Rough figures, taken from calculations and perturbed at random.

The approximate HSE06 data give the (−/2−) double acceptor level below the conduction band for C on S's site next to W on Mo's site in 2H-MoS2 (P63/mmc) (remark: at or just beyond a band edge in HSE06) as about 0.27 eV.
The approximate HSE06 value of the (3+/2+) triple donor level below the conduction band for the Cl_C defect in 4H-SiC (No. 186) is about 0.97 eV.
Note on a Vac_Si-O_i pair in beta-Si3N4 (No. 176) (remark: v_Si–O_i(+2) can rearrange into a lower defect; v_Si–O_i can rearrange into a lower defect): (3+/2+) triple donor level below the conduction band with approximate HSE06 is about 5.80 eV.
System: a N_Se-P_Se pair in 2H-WSe2 (remark: N_Se–P_Se(-2) has its parts in two layers); functional: approximate HSE06; (−/2−) double acceptor level below the conduction band: about 1.20 eV.
Method: approximate HSE06; property: (+/0) donor level below the conduction band; structure: an In_Ga-Vac_N pair in GaN; value: about 0.16 eV.
The approximate HSE06 prediction for the (+/−) transition level below the conduction band of a F_O-Sn_Hf pair in monoclinic HfO2 is 1.5 eV.
For a Ta_Hf-N_i pair in monoclinic HfO2 (remark: Ta_Hf–N_i can rearrange into a lower defect), the approximate HSE06 (4+/3+) transition level below the conduction band is 4.43 eV.
The (2+/+) double donor level below the conduction band that approximate HSE06 assigns to Sc on Hf's site next to a vacancy of O in HfO2 (Pca21) is 6.08 eV.
Here the (4+/2+) transition level below the conduction band for N on O's site next to interstitial Ga in β-Ga2O3 (C2/m) (remark: N_O–Ga_i(+4) may not be converged) is given by approximate HSE06 as 3.8 eV.
This section concerns a Cl_C-Sc_Si pair in 4H-SiC (No. 186), whose (−/2−) double acceptor level below the conduction band in approximate HSE06 is -0.07 eV.
The table lists the approximate HSE06 (+/0) donor level below the conduction band for the Vac_N defect in AlN as 1.23 eV.
For a C_B-N_B pair in h-BN (No. 194), the approximate HSE06 (2+/+) double donor level below the conduction band is about 4.49 eV.
In this work, the (0/−) acceptor level below the conduction band for an Al_Si-O_i pair in beta-Si3N4 at the approximate HSE06 level is about 4.7 eV.
For the C_O defect in monoclinic ZrO2 (No. 14), approximate HSE06 gives the (3+/2−) transition level below the conduction band as about 2.6 eV.
